Cr3O7 (I4/mmm)
functional: ML-r2SCAN+U
estimated electronic band gap: 0.9 eV

monoclinic Zr₁₀AlCr₆GaFe₆ (C2/m)
functional: ML-r2SCAN
estimated electronic band gap: 0.0 eV

monoclinic tetrafluorosilane (C2/c)
functional: ML-r2SCAN+U
estimated electronic band gap: 7.7 eV

rhombohedral ZrTi₇V₁₆O₅₆ (R3̄)
functional: ML-r2SCAN
estimated electronic band gap: 2.5 eV

orthorhombic PuNiSi₂ (Cmcm)
functional: ML-r2SCAN
estimated electronic band gap: 0.0 eV

orthorhombic UVF₅ (Immm)
functional: ML-r2SCAN+U
estimated electronic band gap: 1.4 eV

NaY14Ga3S12 (Cm)
functional: ML-r2SCAN
estimated electronic band gap: 0.0 eV

orthorhombic TiNbAuGa (Pmmm)
functional: ML-r2SCAN
estimated electronic band gap: 0.0 eV